| Compound | Space group | Theory | Electron Frohlich coupling |
|---|---|---|---|
| triclinic Ga2O2(SiN2) | P1, #1 | ML-r2SCAN | 1.03 |
| Zn2Ga3Sn4Se3F17 | Cc | ML-r2SCAN | 5.4 |
| trigonal Sr5Ta4O15 | P-3m1, #164 | ML-r2SCAN | 3.8 |
| monoclinic cadmium phosphinate (Cd(H2PO2)2) | C2/c, #15 | ML-r2SCAN+rVV10 and r2SCAN | 4.4 |
| BaBeH4 | P42/nmc | ML-r2SCAN | 2.31 |
| TiV2O7 | Pa-3 | ML-r2SCAN | 2.22 |
| Ca4PdO6 | R-3c | ML-r2SCAN | 4.0 |
| RbOH | P21/m | ML-r2SCAN+rVV10 and r2SCAN | 3.8 |
| AsOF | Pnma | ML-r2SCAN+rVV10 and r2SCAN | 3.08 |
| rhombohedral K2Ti(NH2)6 | R-3c, #167 | ML-r2SCAN | 8.9 |
| cubic Sc2BaSe4 | Fd-3m, #227 | ML-r2SCAN+rVV10 and r2SCAN | 1.66 |
| rhombohedral Tl3MnCrO8 | R3m, #160 | ML-r2SCAN | 6.0 |